# Approximate values from a learned model (not simulated directly)

When intermetallic TiNb2Cr (space group P4/mmm, #123) is calculated with ML-revTPSS, the predicted energy gap is 0.0 eV.
We ran ML-DFT (r2SCAN) on intermetallic K4CdBi2 (space group R-3m, #166) and found that its predicted energy gap is 0.7 eV.
When gallium nickel arsenide (GaNi4As16) (space group C2/c, #15) is calculated with ML-DFT (r2SCAN), the predicted energy gap is 0.0 eV.
When PtAgZn4 (space group C2/m) is calculated with ML-DFT (r2SCAN), the predicted energy gap is 0.0 eV.